Surrogate-model predictions

Crystal & Functional & Remark & Interfacial work of separation [J/m²] \\
\hline
Hf5Ge3(10-11)/PtSe2(0001) & estimated r2SCAN+rVV10 & - & 2.13 \\
Pm-3m CoGa(111) on P4/mmm MnPt(001) & estimated r2SCAN+rVV10 & - & 4.38 \\
W2C(010)/LiO(0001) & estimated r2SCAN+rVV10 & this method failed a lab check: work of separation & 3.78 \\
P4/mbm Hf3Si2(111) on I41md NbP(101) & estimated r2SCAN+rVV10 & - & 3.94 \\
Zr3Te(110)/SrTiO3(110) & estimated r2SCAN+rVV10 & this method failed a lab check: work of separation & 2.5 \\
Ca(111)/Os(0001) & estimated r2SCAN+rVV10 & - & 2.82 \\
PtTe2(0001)/Cs2ZrCl6(111) & estimated r2SCAN+rVV10 & this method failed a lab check: work of separation & 0.24 \\
FePt(101)/Ca2Pt3O8(0001) & estimated r2SCAN+rVV10 & this method failed a lab check: work of separation & 0.63 \\
V(110)/Ga(100) & estimated r2SCAN+rVV10 & - & 3.51 \\
Ima2 Ba2In2O5(100) on Pm-3m BaSnO3(110) & estimated r2SCAN+rVV10 & - & 2.61 \\
RuSi(100)/Bi2MgO6(100) & estimated r2SCAN+rVV10 & - & 3.97 \\
Sb(0001)/BaSiO3(001) & estimated r2SCAN+rVV10 & this method failed a lab check: work of separation & 0.27 \\
β-W(100)/HfTe2(0001) & estimated r2SCAN+rVV10 & - & 1.66 \\
SrHg(111)/FeNi3(111) & estimated r2SCAN+rVV10 & - & 2.19 \\
MoGe2(100)/Zr3Al3C5(0001) & estimated r2SCAN+rVV10 & - & 2.44 \\
SmRh(111)/Nb5Ge3(110) & estimated r2SCAN+rVV10 & - & 3.76 \\
LaCd(111)/CrB4(001) & estimated r2SCAN+rVV10 & - & 3 \\
InN(0001)A/rhombohedral InSe(0001) & estimated r2SCAN+rVV10 & - & 0.56 \\
Au(111) bonded to RuB2(110) (ruthenium diboride structure) & estimated r2SCAN+rVV10 & this method has passed no lab check, and failed one on pairs that react & 2.53 \\
Ir(001) on NbSi2(0001) (C40 structure) & estimated r2SCAN+rVV10 & this method has passed no lab check, and failed one on pairs that react & 5.42 \\
AlB2(0001)/rhombohedral InSe(0001) & estimated r2SCAN+rVV10 & this method failed a lab check: work of separation & 0.35 \\
TaP(101)/Sc3InN(100) & estimated r2SCAN+rVV10 & - & 3.15 \\
CrO2(110)/Pb(111) & estimated r2SCAN+rVV10 & - & 1.11 \\
bcc W(110)/Ag3PS4(100) & estimated r2SCAN+rVV10 & this method failed a lab check: work of separation & 2.61 \\